README: all listed values are machine-learned estimates of what the stated method would give and should not be cited as calculations or measurements. Some random noise has been added.

Next is the Au interstitial paired with the Na_Ge substitutional defect at nearest-neighbour distance in SiGe (remark: all defects neutral), where surrogate HSE06 puts the defect-defect binding energy at about 3.20 eV.
What does surrogate HSE06 give for the neutral-pair binding energy (positive when the pair is more stable than its separate neutral parts) of interstitial Ni with a single Ru atom replacing La as its nearest neighbour in hexagonal La2O3? about 2.3 eV.
Note that the surrogate r2SCAN segregation energy (best interface site versus semiconductor bulk, negative values favour pile-up) for the W_i defect at an interface site in the PdH (relaxed from COD 1539199)/Si(111) stack (remark: an idealized interface) is -1.9 eV.
For a system consisting of the Co_i defect and one Re atom in place of a host Si atom in adjacent positions in the SiGe lattice, the surrogate HSE06 pair binding energy (energy of the isolated neutral defects minus that of the neutral pair) is 1.9 eV.
When La2SiO5(100) (X1 oxyorthosilicate structure) covered first with 0.59 ML of Si and then with Rh(111) (remark: this method failed a lab check: a work of adhesion's change between two substrates) is treated with surrogate r2SCAN+rVV10, the relaxed adhesion energy (work per area to split the interface, minimized over which surface keeps the impurity) is about 1.3 J/m².
The value we adopt for the surrogate r2SCAN+rVV10 relaxed separation work (lower of the values for leaving the impurity on the film or on the substrate) of an overlayer of Al(111) on rock salt-type HfC(110) with 4.4 atoms/nm² of Cl at the buried interface (remark: this method has passed no lab check, and failed one on pairs that react) is about 2.2 J/m2.
When a single Zn3InV defect in Si (Fd-3m) is treated with surrogate HSE06, the total neutral-cluster binding energy is about 6.60 eV.
With surrogate r2SCAN+rVV10, the interfacial work of separation (both surfaces relaxed, impurity retained by the one that binds it more strongly) for the V(110)/LaInO3(100) (orthorhombic perovskite structure) interface with O at 0.25 monolayer coverage (remark: this method failed a lab check: a work of adhesion's change between two substrates) is 2.83 J/m2.
At the surrogate HSE06 level, the attachment energy (one extra neutral interstitial joining a neutral cluster, positive if bound) for a single Mg3V defect in silicon after capturing the Au_i defect is 3.85 eV.
Turning to the Ir(001)-on-lithium niobate-type LiTaO3(10-10) interface carrying an amount of Ti equivalent to 1/3 ML (remark: not checked against measurements), the surrogate r2SCAN relaxed separation energy per unit area amounts to about 1.9 J/m2.
